Calculated results with some random noise added

approximate HSE06 run on HfZrO4 [Pc], interstitial H adjacent to the W-on-Hf substitution, an ordered alloy finished: ε(-1/-2) referenced to the valence band edge = 4.25 eV
approximate HSE06 run on diamond cubic Si [Fd-3m], complex of Bi at a Si site and interstitial C (remark: the host may rearrange around Bi_Si–C_i(0)) finished: binding energy (positive if they attract) (Bi_Si(+1) + C_i(-1) → Bi_Si–C_i(0)) = 0.83 eV
approximate HSE06 run on cubic InP [F-43m], Si replacing an In atom beside Cd replacing an In atom finished: binding energy, neutral complex from neutral partners = 1.83 eV
approximate HSE06 run on θ-Al2O3, Ga on Al's site next to Mg on Al's site finished: binding energy (positive if they attract) (Ga_Al(0) + Mg_Al(-1) → Ga_Al–Mg_Al(-1)) = 0 eV
approximate HSE06 run on wurtzite AlN, Be on Al's site next to Ti on Al's site finished: binding energy (positive if they attract) (between neutral defects) = 2.13 eV
approximate HSE06 run on ZnTe, C interstitial carrying total charge -2, zinc-blende finished: kinetic barrier to long-range diffusion (in all three dimensions) = 0.97 eV
approximate HSE06 run on monoclinic ZrO2 [P21/c], extra H atom between lattice sites adjacent to Sr on the Zr sublattice (remark: the host may rearrange around Sr_Zr(0)) finished: charge-neutral pair binding energy = 3.46 eV
approximate HSE06 run on Ga2O3 [C2/m], interstitial lanthanum diffusion, β-phase, charge +3 (remark: r2SCAN's barrier changed by +0.32 eV from the smaller supercell to the larger, so it may not be converged in the cell's size; In r2SCAN a form with the displaced host atom further from the guest, or the host further rearranged, lies up to 0.8 eV below the lowest compact form; The r2SCAN search in 90 sites also met a path whose top is at only about 1.1 eV) finished: activation energy for migration (along [0 1 0]) = 1.62 eV
approximate HSE06 run on 4H-SiC, Cl on C's site next to P on Si's site finished: thermodynamic charge transition level (+3/+2) from the valence band = 0.48 eV
approximate HSE06 run on alpha-quartz SiO2 [P3221], nearest-neighbor pair of Ga on the Si site and As on the Si site finished: binding energy of the complex formed via As_Si(+1) + Ga_Si(0) → As_Si–Ga_Si(+1) = 0.5 eV
approximate HSE06 run on diamond, Mg_C-H_i complex finished: binding energy for all-neutral constituents = 3.85 eV
approximate HSE06 run on orthorhombic YF3, interstitial Ag atom with charge +1 finished: diffusion barrier (along [0 1 0]) = 0.76 eV
approximate HSE06 run on bulk 2H-WS2, N_S-V_S pair finished: location of ε(+1/0) above the valence band edge = 0.35 eV
approximate HSE06 run on crystalline InGaZnO4, with Ga and Zn ordered in rows, Sn_In-V_In pair (remark: Sn_In–v_In(+2) can rearrange into a lower defect; the host may rearrange around Sn_In–v_In(+2); a lower state of Sn_In–v_In(+2) may be missing; the host may rearrange around Sn_In–v_In(+1)) finished: ε(+2/+1) measured down from the conduction band edge = 2.74 eV
approximate HSE06 run on monoclinic HfO2 [P21/c], N on the O site paired with Y replacing a Hf atom (remark: the host may rearrange around N_O–Y_Hf(+1)) finished: position of the +1/-2 level above the VBM = 1.9 eV
approximate HSE06 run on wurtzite GaN, C in place of one Ga atom beside a C atom occupying a Ga site finished: -1/-2 charge-state transition energy above the VBM = 2.76 eV